Estimates, from a fitted model

# ML-estimated m_e* [m₀]; ML-estimated bulk modulus [GPa]
Cd₁.₄₂₁Mn₀.₀₂₉In₁.₁Sn₀.₄₅O₄: 0.203 162
Na₃SF: 0.373 39.2
LiY₂CdGaSe₆: 0.294 47.1
Cu₅Ge₂S₇: 0.327 82